A fitted model's guesses for possibly hypothetical materials (not first-principles results):

Task: estimate the ML-r2SCAN+rVV10 and r2SCAN result for orthorhombic Ba7ThZn3As2P6 in Cmcm.
Answer: Fröhlich polaron constant α of conduction electrons 1.00

Q: What does ML-r2SCAN meta-GGA give for monoclinic Y10Te3O24 in C2?
A: The Fröhlich polaron constant α of conduction electrons is 2.45.